GaGeSbTeS glass (atomic ratio Ga:Ge:Sb:Te:S = 8:30:23:29:10)
functional: an ML model of a learned potential
dens.: 5.29 g cm⁻³

GeAsSbSeS glass (atomic ratio Ge:As:Sb:Se:S = 29:28:7:7:29)
functional: an ML model of a learned potential
dens.: 4.12 g cm⁻³

GaAsSe glass (atomic ratio Ga:As:Se = 11:12:77)
functional: an ML model of a learned potential
dens.: 4.29 g cm⁻³

amorphous Al54As46 oxynitride with 40% N
functional: an ML model of a learned potential
dens.: 3.69 g cm⁻³

SiSbSe glass (atomic ratio Si:Sb:Se = 12:15:73)
functional: an ML model of a learned potential
dens.: 4.23 g cm⁻³

Si–Y–Mg–O glass (17.6 at.% Si, 15.3 at.% Y, 4.5 at.% Mg and 62.6 at.% O)
functional: an ML model of a learned potential
dens.: 3.71 g cm⁻³

GaGeAsSe glass (atomic ratio Ga:Ge:As:Se = 18:9:19:54)
functional: an ML model of a learned potential
dens.: 4.50 g cm⁻³

Si–Al–Mg–O glass (26 at.% Si, 7.7 at.% Al, 1.4 at.% Mg and 64.9 at.% O)
functional: an ML model of a learned potential
dens.: 2.29 g cm⁻³

GeTe glass (atomic ratio Ge:Te = 59:41)
functional: an ML model of a learned potential
dens.: 5.26 g cm⁻³

SiAsTe glass (atomic ratio Si:As:Te = 32:43:25)
functional: an ML model of a learned potential
dens.: 4.23 g cm⁻³

AsSeS glass (atomic ratio As:Se:S = 13:28:59)
functional: an ML model of a learned potential
dens.: 2.89 g cm⁻³

Al–Si–Ti–Y–O–N glass (15 at.% Al, 13.5 at.% Si, 6.7 at.% Ti, 2.2 at.% Y, 55 at.% O and 7.5 at.% N)
functional: an ML model of a learned potential
dens.: 3.02 g cm⁻³

Si$_{17}$Sb$_3$Te$_{80}$ glass
functional: an ML model of a learned potential
dens.: 5.04 g cm⁻³

GeAsSbS glass (atomic ratio Ge:As:Sb:S = 36:24:14:26)
functional: an ML model of a learned potential
dens.: 4.47 g cm⁻³

Si–Sc–Al–Ta–O glass (14.5 at.% Si, 13.4 at.% Sc, 6.2 at.% Al, 2.2 at.% Ta and 63.8 at.% O)
functional: an ML model of a learned potential
dens.: 3.26 g cm⁻³

Ga–Ta–Mg–O glass (24.1 at.% Ga, 7.6 at.% Ta, 6.5 at.% Mg and 61.8 at.% O)
functional: an ML model of a learned potential
dens.: 5.01 g cm⁻³

Al–Mg–Sr–O glass (21.4 at.% Al, 18.3 at.% Mg, 4.9 at.% Sr and 55.4 at.% O)
functional: an ML model of a learned potential
dens.: 3.12 g cm⁻³

Si–Al–Sr–O–N glass (17.8 at.% Si, 17 at.% Al, 3.9 at.% Sr, 54 at.% O and 7.4 at.% N)
functional: an ML model of a learned potential
dens.: 2.84 g cm⁻³

amorphous As56Si8Se15S21
functional: an ML model of a learned potential
dens.: 3.65 g cm⁻³

Si–Sc–Al–O glass (22.7 at.% Si, 11.3 at.% Sc, 1.4 at.% Al and 64.5 at.% O)
functional: an ML model of a learned potential
dens.: 2.63 g cm⁻³

amorphous Sb89Al6Sr5 oxide
functional: an ML model of a learned potential
dens.: 4.36 g cm⁻³

Si–Al–Y–O glass (16.8 at.% Si, 10.6 at.% Al, 9.2 at.% Y and 63.4 at.% O)
functional: an ML model of a learned potential
dens.: 3.19 g cm⁻³

amorphous As60Sr32Al8 oxide
functional: an ML model of a learned potential
dens.: 3.95 g cm⁻³

Si–Al–Ti–La–O glass (17.5 at.% Si, 11.8 at.% Al, 3.6 at.% Ti, 2.9 at.% La and 64.2 at.% O)
functional: an ML model of a learned potential
dens.: 2.81 g cm⁻³